Surrogate-model predictions

4H-CSi [No. 186], antimony substituting for carbon adjacent to nitrogen substituting for carbon
functional: ML-estimated HSE06
remark: shallow levels aren't counted
transition level ε(2+/+) measured down from the CBM: 0.42 eV

HfZrO4 [Pc], Ti on Hf's site next to Zn on Zr's site, an ordered alloy
functional: surrogate HSE06
pairing energy (isolated defects minus complex) for Fermi energy at mid-gap: 0.29 eV

GaN, hafnium substituting for gallium adjacent to cadmium substituting for gallium
functional: ML-HSE06
pairing energy (isolated defects minus complex) for Cd_Ga⁻ + Hf_Ga⁺ → (Cd_Ga-Hf_Ga)⁰: 0.56 eV

ZrO2 [P21/c], S migration by the vacancy mechanism, monoclinic, on O's site, paired with a vacancy of O, charge -2
functional: ML-predicted r²SCAN
migration barrier: 3.05 eV

β-N4Si3, chromium interstitial adjacent to a vacancy on the silicon sublattice
functional: ML-estimated HSE06
pairing energy (isolated defects minus complex) for Fermi energy at the valence band edge: 4.29 eV

bixbyite In2O3 [No. 206], manganese substituting for indium adjacent to germanium substituting for indium
functional: ML-predicted HSE06
remark: shallow levels aren't counted
transition level ε(2+/+) measured from the VBM: 1.19 eV

monoclinic HfO2 [No. 14], nickel substituting for hafnium adjacent to nitrogen substituting for oxygen
functional: estimated HSE06
remark: shallow levels aren't counted
transition level ε(2+/+) measured from the VBM: 1.73 eV

α-Al2O3 [R-3c], Ag on Al's site next to a vacancy of O
functional: ML-predicted HSE06
pairing energy (isolated defects minus complex) for Ag_Al²⁻ + V_O²⁺ → (Ag_Al-V_O)⁰: 3.1 eV

Si, Ga_i migration, q=0
functional: estimated r²SCAN
migration barrier: 1.12 eV

AlN, tantalum substituting for aluminum adjacent to hafnium substituting for aluminum
functional: ML-estimated HSE06
pairing energy (isolated defects minus complex) for Hf_Al⁰ + Ta_Al⁰ → (Hf_Al-Ta_Al)⁰: 1.28 eV

Ge, iron interstitial adjacent to tin on a lattice site
functional: estimated HSE06
remark: shallow levels aren't counted
transition level ε(+/0) measured from the VBM: 0.51 eV

zinc-blende Si0.5Ge0.5, oxygen substituting for germanium adjacent to carbon substituting for silicon, alloy in an ordered configuration
functional: ML-HSE06
remark: shallow levels aren't counted
transition level ε(2+/+) measured from the VBM: 0.07 eV